None of the values below was calculated or measured; each is a machine-learned estimate of what the named method would yield. Some random noise has been added.

Q: What is the ML-estimated HSE06 binding energy (positive if they attract) (between neutral defects) for a zinc-site vacancy paired with substitutional ruthenium on the zinc site in zinc-blende ZnS (F-43m, #216)? A: 3.2 eV.
Within the ML-estimated HSE06 approximation, the pair binding energy (neutral defects, energy released on pairing) for the Zn_Al–Mn_i center in alpha-alumina (#167) takes the value 6.34 eV.
In ML-estimated HSE06, the binding energy (positive if they attract) (between neutral defects) associated with a complex of an antimony atom occupying an oxygen lattice site and an antimony atom occupying an oxygen lattice site in rutile SnO2 (P42/mnm) is -0.89 eV.
We consider the Be–F complex (Be_{Ti}–F_{i}) in rutile TiO2, for which the ML-estimated HSE06 pair binding energy (> 0 is attractive) for neutral defects is 1.0 eV.
The ML-estimated HSE06 functional places the Eb (isolated defects minus complex) for neutral pair from neutral constituents for the (W_Ga + Co_Ga) complex in zinc-blende gallium(III) antimonide at 0.05 eV.
Within the ML-estimated HSE06 approximation, the complex binding energy for neutral pair from neutral constituents (energy released on pairing) for the Al-Zr pair (AlSi–ZrSi) in diamond cubic silicon (Fd-3m) takes the value 0.63 eV.
ML-estimated HSE06 puts the pairing energy (neutral defects, energy released on pairing) for a vacancy of Sc next to Sr on Sc's site in cubic Sc2O3 (Ia-3) at -1.3 eV.
Our ML-estimated HSE06 estimate of the interstitial detachment energy (cost of moving the added interstitial far from the cluster, all species neutral) for the zirconium interstitial held at the dopant-decorated vacancy Si2V in diamond-cubic Ge (Fd-3m) is about 3.0 eV.
